Properties predicted by machine learning.

Calculations on Ge migration by the vacancy mechanism in ScGe in Cmcm (path: the easiest) with ML-r2SCAN on a learned potential's paths yield an activation energy for migration of 0.6 eV.